Estimates, from a fitted model

# ML-estimated modulus of compression [GPa]; ML-estimated thermal conductivity [W/(cm K)]; ML-estimated mean atomic volume [Å³]; ML-estimated highest phonon frequency ω_max [cm⁻¹]; ML-estimated Youngs modulus [GPa]
ZrTiHfAs: 118, 0.152, 18.9, 301, 171
Cu0.02Rb0.98H (Fm-3m): 9.8, 0.0217, 27, 609, 17.9
Cs2Na4Ni2O5: 42.2, 0.0131, 17.2, 647, 44.7
Te3Ge7: 39.8, 0.0300, 25, 240, 49.3
LiV5O8: 176, 0.053, 9.9, 706, 181
FeAu3O6: 125, 0.074, 12.5, 657, 125
BSnTi2: 133, 0.333, 15.4, 615, 188
CsOHfN: 71, 0.0259, 19.5, 821, 87
MnCoSe2O6: 54, 0.0200, 13.4, 833, 68
LuGeAu2: 122, 0.175, 18.6, 161, 73
Mn2BiS5: 47.7, 0.0140, 21, 364, 65
Al13N2 (R-3m): 91, 0.273, 16.1, 589, 122
TiSO4: 34.5, 0.0259, 12.7, 1172, 74
HfSi2Pd2: 174, 0.312, 15.3, 507, 169
Ba8Gd2Sb4Te2S3: 38.0, 0.0083, 36, 226, 53
La3Si2: 56, 0.0128, 28, 268, 78
Fe(BrO3)3: 33.0, 0.0247, 14.8, 890, 44.8
NaLaAs2: 46.3, 0.0148, 26, 231, 67
Zr0.95Zn0.05N0.98: 233, 0.460, 12.1, 535, 379
MnGaCrO4: 191, 0.054, 10.8, 689, 189
Sr3CuO4: 103, 0.0309, 15.1, 529, 145
Be3Al1.9Cr0.1Si6O18: 172, 0.089, 11.8, 1214, 205
Tl6CoSe4: 25.0, 0.00418, 28, 197, 25.0
Ca0.12Sc0.98Mn2.43AlFe0.47Si3O12 (Ia-3d): 170, 0.0331, 10.5, 1011, 202
KCl0.6I0.4: 15.5, 0.0238, 36, 150, 19.1
Mn0.8Fe0.2CoGe: 139, 0.054, 12.7, 324, 171
Tm2Mn3Ge2: 96, 0.0231, 18.0, 274, 140
Li5Sb3: 29.5, 0.075, 21, 341, 44.1
Fe3Si3Rh2O12: 164, 0.0371, 10.3, 937, 173
MnClO (Pmmn): 29.9, 0.0430, 16.7, 699, 49.2
LuTlTe3O8: 39.7, 0.0105, 16.8, 769, 59
platinum hydride: 215, 0.452, 8.8, 739, 138